Machine-learning estimates, not calculations

Calculations on Ni at a site normally held by Ga immediately neighbouring Li occupying one Ga site in wurtzite GaN with ML-predicted HSE06 yield a binding energy (positive if they attract) (Li_Ga(-1) + Ni_Ga(-1) → Li_Ga–Ni_Ga(-2)) of 0.1 eV.